- TiNi2Ga on InP(001): ML-r²SCAN interfacial energy 0.25 J/m^2
- Cd contact to SiGe(001): ML-r²SCAN interfacial energy 0.72 J/m^2
- YCu<sub>5</sub> contact to Si(110), with interfacial Sb: ML-r²SCAN interfacial energy 0.50 J/m^2
- ScP contact to ZnSe(110): ML-r²SCAN interfacial energy 0.01 J/m^2
- Ru2Si on Ga2AsSb(001): ML-r²SCAN interfacial energy 0.93 J/m^2
- Mo3P on Si(110): ML-r²SCAN interfacial energy 0.96 J/m^2
- V on BAs(001): ML-r²SCAN interfacial energy 0.66 J/m^2
- Sc<sub>3</sub>Si<sub>5</sub> contact to diamond(001): ML-r²SCAN interfacial energy 3.42 J/m^2